Estimated by a model fitted to DFT

Task: estimate the ML-predicted r²SCAN+rVV10 result for IrO2(110) on a BaAgP(0001) substrate (remark: this method failed a lab check: work of separation).
Answer: work of interfacial separation 1.51 J m-2

Q: What does ML-predicted r²SCAN+rVV10 give for P42/mnm IrO2(100) on R-3m NaRhO2(10-14) (remark: this method failed a lab check: work of separation)?
A: The work of interfacial separation is 1.86 J m-2.

Task: estimate the ML-predicted r²SCAN+rVV10 result for Fm-3m La(111) on P63/mmc Pr(0001).
Answer: work of interfacial separation 1.91 J m-2

Q: What does ML-predicted r²SCAN+rVV10 give for TiB(001) on a Ba3TiS5(001) substrate (remark: this method failed a lab check: work of separation)?
A: The work of interfacial separation is 1.67 J m-2.